Estimates, from a fitted model

ML-estimated band gap [electron volts]
InSI, 2.64
Zn3F3BiS3, 2.13
Eu₂Si₀.₉₉Ge₀.₀₁O₄, 2.54
Cu2.09Zn1.06Ge0.855Si0.095Se4, 1.43
P1.94As0.06Te2Se, 1.25
Na₃Fe₇O₁₂, 1.72
Ca₃NdRhO₆, 2.47
KY(SiO3)2, 6.87